AlPdY (001) (space group Pnma) / ML-r2SCAN / vacuum work function: 3.34 eV
DyWZn2 (space group I4/mmm), (116) surface / ML-r2SCAN / vacuum work function: 3.65 eV
YbHoAl4Sn2As2 (space group R3), (11-26) surface / ML-r2SCAN / vacuum work function: 4.07 eV
RuSi (space group Pm-3m), (211) surface / ML-r2SCAN+rVV10 / vacuum work function: 4.86 eV